# Output of a DFT surrogate (not first-principles results)

Crystal, Method, Remark, Mass per unit volume [g/cm3]
amorphous silicon barium tantalum oxide (Si0.65Ba0.28Ta0.07O1.755), ML-r²SCAN+rVV10, a learned potential made the glass, 3.78